According to an ML model of the study of a defect (r2SCAN+rVV10, against HSE06's band edges), Al on Sn's site in MgZnSn2As4 in I-4 (remark: further charges may be stable) has an E_f(defect) at EF = (EV + EC)/2 for the most favorable chemical potentials of 0.38 eV. According to ML-r2SCAN with HSE06 band edges, the V_Ni defect in NiMn3Cr8S16 in P-1 (in the growth that favours it most) (remark: further charges may be stable) has a defect formation energy with EF halfway between the VBM and CBM of 0.61 eV.